Rough figures, taken from calculations and perturbed at random

approximate r2SCAN gives Co migration by the interstitial mechanism in HfO2 [P21/c] (monoclinic, charge 0, unpaired electrons: 1) a ΔE<sub>m</sub> for migration in the (1 0 0) plane of 1.42 eV.

approximate HSE06 gives a substitutional N impurity paired with Ni at an interstitial site in diamond cubic Si (remark: the host may rearrange around N_Si–Ni_i(0)) an association energy for neutral defects (positive means attraction) of 0.95 eV.